Neural-network predictions

We ran ML-r2SCAN on Y6Si2AsS4 (P3m1) and found that its shear modulus of elasticity is 49.0 GPa. We ran ML-r2SCAN+rVV10 with HSE06 band edges on cubic YP(100) deposited on tetragonal TlInSe2(110) (remark: this method failed a lab check) and found that its Ec − EF at the interface is 0.41 eV. We ran ML-r2SCAN on Sr2NbN3 (Cmc21) and found that its total (electronic + ionic) dielectric constant is 11.4. We ran ML-r2SCAN on YPd4ZnAl2 (R-3m) and found that its predicted energy band gap is 0.00 eV. We ran ML-r2SCAN with HSE06 band edges on a S vacancy defect (v_S) in CuZn2GaS4 (Fm-3m) (at the allowed chemical potentials that minimize its formation energy) (remark: further charges may be stable) and found that its formation energy (EF = Eg/2) is 1.20 eV. When a (110) slab of PrAuGa3 (I4mm) is calculated with ML-RPBE, the DFT (RPBE) adsorption energy for H* is -0.04 eV. When MoSiN3H (R3m) is calculated with ML-G0W0 with spin-orbit coupling, the predicted energy band gap is 2.46 eV. We ran ML-r2SCAN+rVV10 with HSE06 band edges on Ca(001) on YF3(010) (β-YF3 structure) and found that its Ec − EF at the interface is 2.13 eV. We ran ML-r2SCAN on La2Au4NbSi3 (P-4m2) and found that its formation energy from the elements is -0.60 eV/atom. We ran ML-HSE06 on a-TeTaMgON (26.3 at.% Te, 6.5 at.% Ta, 5.3 at.% Mg, 37.1 at.% O and 24.7 at.% N) (remark: a learned potential made the glass) and found that its predicted band gap including tail states is 2.66 eV. We ran ML-r2SCAN on a (110) slab of ZrGe3O8 (C222) and found that its ionization potential (IP) is 7.79 eV. When Zr incorporated on the Lu sublattice (Zr_Lu) in lutetium orthovanadate (I41/a) is calculated with ML-r2SCAN with HSE06 band edges (remark: further charges may be stable), the (0/+) donor level above the valence band is 3.26 eV. When I4/mmm WSi2(110) on P63/mmc SrCuAs(10-10) is calculated with ML-r2SCAN+rVV10 with HSE06 band edges (remark: this method failed a lab check), the Ec − EF at the interface is 0.63 eV. We ran ML-HSE06 on C6H10N8Te2 (C2/c) and found that its predicted energy band gap is 2.64 eV. We ran ML-r2SCAN+rVV10 on POCl3 (Pnma) and found that its formation energy from the elements is -1.26 eV/atom. When RbLiTeO4 (I-4) is calculated with ML-r2SCAN+U, the average linear thermal expansion coefficient at room temperature is 20.9 10⁻⁶/K. When (Cs,Pa)Ox-inserted amorphous SiO2/HfO2 at a cation dose of 3.6×10¹⁴ cm⁻² (50% Cs, 50% Pa) is calculated with ML-r2SCAN (remark: a learned potential made the glass; this method failed a lab check; the HfO2 is largely crystalline), the threshold voltage shift is -0.930 V. We ran ML-r2SCAN+rVV10 on Dy2TeS2 (Immm) (300 K) and found that its isotopically pure lattice thermal conductivity is 4.3 W m⁻¹ K⁻¹. We ran ML-HSE06 on amorphous silicon yttrium lanthanum oxide (Y/(Si+Y+La) = 0.27, La/(Si+Y+La) = 0.24) (remark: a learned potential made the glass) and found that its predicted band gap including tail states is 5.73 eV. We ran ML-r2SCAN+rVV10 with HSE06 band edges on orthorhombic perovskite SrNbO3(100) deposited on trigonal HfS2(0001) (remark: this method failed a lab check) and found that its Ec − EF at the interface is 0.19 eV. When MgAg2PdF6 (C2/m) is calculated with ML-r2SCAN, the conduction-band effective mass is 7.5 m_0. When Sb3InSe6 (R3m) is calculated with ML-HSE06+D3, the predicted energy band gap is 0.42 eV. When a-AlSiON (19 at.% Al, 19 at.% Si, 52.7 at.% O and 9.3 at.% N) is calculated with ML-r2SCAN (remark: a learned potential made the glass), the ΔEf is -2.68 eV/atom. We ran ML-r2SCAN on a-HfSiON (25.1 at.% Hf, 8.8 at.% Si, 62.8 at.% O and 3.3 at.% N) (remark: a learned potential made the glass) and found that its dielectric constant κ (static) is 14.4.